{"formula": "Rb3MoF8", "sg": "Cmc2_1, no. 36", "xc": "ML-r2SCAN+U", "mh* [mₑ]": 26.5}
{"formula": "La5Si2F2", "sg": "Cmce, no. 64", "xc": "ML-r2SCAN+rVV10", "compression modulus [GPa]": 61}